Learned estimates of DFT results for known or invented materials (not calculations)

According to ML-r2SCAN, K2La2C12O12·2H2O (No. 14) has a shear modulus of 21 GPa.
At the ML-r2SCAN level, Bi6Ti3MoO18 (No. 162) shows a shear modulus of 56 GPa.